YZnSn₃ (Pbcm, #57) | ML-r²SCAN | ΔE_f -0.3 eV atom⁻¹
Zn₂Ti₃H₄ (R-3m, #166) | ML-r²SCAN | ΔE_f -0.4 eV atom⁻¹